Estimates for ideal, clean interfaces

rhombohedral RbPrSe2(10-14) covered by hexagonal YCo5(0001)
functional: surrogate r²SCAN+rVV10
remark: this method failed a lab check: work of separation
work of separation per unit area: 1.49 J/m^2

rhombohedral Sr3P2O8(01-15) covered by tetragonal CoSn2(101)
functional: surrogate r²SCAN+rVV10
remark: this method failed a lab check: work of separation
work of separation per unit area: 0.58 J/m^2

tetragonal ZnAl2Te4(100) covered by tetragonal Ba2CaWO6(001)
functional: surrogate r²SCAN+rVV10
work of separation per unit area: 0.38 J/m^2

cubic Cu(100) covered by hexagonal MoP(10-11)
functional: surrogate r²SCAN+rVV10
work of separation per unit area: 3.3 J/m^2

rhombohedral Ba3Nb2O8(0001) covered by trigonal Sc2C(0001)
functional: surrogate r²SCAN+rVV10
remark: this method failed a lab check: work of separation
work of separation per unit area: 0.63 J/m^2

Ni(111)–Ta-terminated Ta2N(0001) interface
functional: surrogate r²SCAN+rVV10
remark: this method has passed no lab check, and failed one on pairs that react
interface separation energy: 5.64 J/m^2

rhombohedral NaHF2(11-20) covered by cubic LaNi2(100)
functional: surrogate r²SCAN+rVV10
remark: this method failed a lab check: work of separation
work of separation per unit area: 0.85 J/m^2

RuAl(110)–LiAlO2(100) interface
functional: surrogate r²SCAN+rVV10
remark: this method failed a lab check: a work of adhesion's change between two substrates
interface separation energy: 0.63 J/m^2

tetragonal CuAl2(211) covered by cubic Nb3Te(111)
functional: surrogate r²SCAN+rVV10
work of separation per unit area: 3.59 J/m^2

P63/mmc GaS(0001) on Immm Sr2PdO3(001)
functional: surrogate r²SCAN+rVV10
work of separation per unit area: 0.41 J/m^2

monoclinic YNbO4(010) covered by cubic PrN(100)
functional: surrogate r²SCAN+rVV10
work of separation per unit area: 1.11 J/m^2

cubic ErMg(100) covered by hexagonal Tc(10-10)
functional: surrogate r²SCAN+rVV10
work of separation per unit area: 3.42 J/m^2

TiAl(101)–Li3PO4(010) interface
functional: surrogate r²SCAN+rVV10
remark: this method failed a lab check: a work of adhesion's change between two substrates
interface separation energy: 0.87 J/m^2

HfO2(110) [Pca21] covered by tetragonal InGaSb2(112) [zincblende (110)]
functional: surrogate r²SCAN+rVV10
work of separation per unit area: 0.54 J/m^2

cubic GaAs(111)A covered by hexagonal YSF(0001)
functional: surrogate r²SCAN+rVV10
work of separation per unit area: 0.89 J/m^2

Fm-3m PbF2(111) on F-43m ZnTe(111)A
functional: surrogate r²SCAN+rVV10
work of separation per unit area: 0.69 J/m^2

hexagonal Co(10-10) covered by cubic NbC(100)
functional: surrogate r²SCAN+rVV10
work of separation per unit area: 2.84 J/m^2

P4/mbm Ta3B2(110) on R-3m Bi(0001)
functional: surrogate r²SCAN+rVV10
work of separation per unit area: 2.14 J/m^2

hexagonal Ti(0001) covered by cubic TaIr3(100)
functional: surrogate r²SCAN+rVV10
work of separation per unit area: 6.56 J/m^2

hexagonal Er(0001) covered by monoclinic TaSb2(001)
functional: surrogate r²SCAN+rVV10
work of separation per unit area: 3.27 J/m^2

cubic Cu3NbS4(100) covered by cubic Au(100)
functional: surrogate r²SCAN+rVV10
remark: this method failed a lab check: work of separation
work of separation per unit area: 1.15 J/m^2

Cmcm YGe(010) on R-3c Al2O3(01-12)
functional: surrogate r²SCAN+rVV10
remark: this method failed a lab check: work of separation
work of separation per unit area: 1.11 J/m^2

cubic LaB6(111) covered by tetragonal MoSi2(110)
functional: surrogate r²SCAN+rVV10
work of separation per unit area: 2.27 J/m^2

Pmn21 Cu2CdGeS4(010) on P63mc GaN(10-10)
functional: surrogate r²SCAN+rVV10
work of separation per unit area: 0.74 J/m^2